Surrogate-model predictions

Formula	Method	Remark	Result
FeAl3Si2(110)/Tl(0001) interface	ML-r2SCAN+rVV10	-	interface separation energy 1.1 J m⁻²
HfW2(110)/HfB12(100) interface	ML-r2SCAN+rVV10	-	interface separation energy 5.8 J m⁻²
ScNi2(111)/TiSi2(001) (Cmcm) interface	ML-r2SCAN+rVV10	-	interface separation energy 3.9 J m⁻²
Ta2Si(101)/HoAs(100) interface	ML-r2SCAN+rVV10	-	interface separation energy 2.1 J m⁻²
CaTi2O4(001)/PbO(100) interface	ML-r2SCAN+rVV10	this method failed a lab check: work of separation	interface separation energy 0.6 J m⁻²
WN(0001)/TlBr(100) interface	ML-r2SCAN+rVV10	this method failed a lab check: work of separation	interface separation energy 0.8 J m⁻²
ZnGa2Te4(100)/NaBr(100) interface	ML-r2SCAN+rVV10	-	interface separation energy 0.2 J m⁻²
YbHg(110)/Y2O3(110) interface	ML-r2SCAN+rVV10	this method failed a lab check: work of separation	interface separation energy 1.8 J m⁻²
TiB(001)/NiSi(111) interface	ML-r2SCAN+rVV10	-	interface separation energy 4.4 J m⁻²
ZrNi3(0001)/VIr3(111) interface	ML-r2SCAN+rVV10	-	interface separation energy 5.7 J m⁻²
V(110)/Cs(110) interface	ML-r2SCAN+rVV10	-	interface separation energy 0.8 J m⁻²
P6/mmm MgB2(10-11) on Pnma NiSi(001)	ML-r2SCAN+rVV10	-	interface separation energy 2.7 J m⁻²
Pnma SrRuO3(010) on Pm-3m KZnF3(100)	ML-r2SCAN+rVV10	this method failed a lab check: work of separation	interface separation energy 2.2 J m⁻²
Zr(0001) deposited on MoO3(100)	ML-r2SCAN+rVV10	this method failed a lab check: a work of adhesion's change between two substrates	work of interfacial separation per unit area 4.9 J m⁻²
Cmcm TiSi2(010) on C2/m Nb2Se(001)	ML-r2SCAN+rVV10	-	interface separation energy 2.5 J m⁻²
tetragonal HfO2(001)/AgInSe2(110) interface	ML-r2SCAN+rVV10	-	interface separation energy 0.5 J m⁻²